A fitted model's guesses.

[ML-r2SCAN shifted to the HSE06 gap] orthorhombic HC(NH2)2GeI3 (space group Amm2, No. 38): birefringence at 589 nm = 0.5
[ML-r2SCAN+U shifted to the HSE06 gap] hexagonal CsGe2As3O9 (space group P63/mmc, No. 194): birefringence at 589 nm = 0.07
[ML-r2SCAN shifted to the HSE06 gap] orthorhombic Na2PbCdF8 (space group Cmmm, No. 65): birefringence at 589 nm = 0.07
[ML-r2SCAN shifted to the HSE06 gap] Dy3WO7 (space group Pm): birefringence at 589 nm = 0.15